Machine-learning estimates, not calculations

formula; space group; case; theory; migration barrier [eV]
θ-alumina; C2/m; interstitial N diffusion, singly positive; estimated r2SCAN meta-GGA; 1.54
diamond-cubic carbon; Fd-3m; interstitial Sb diffusion, triply positive; estimated r2SCAN meta-GGA; 4.75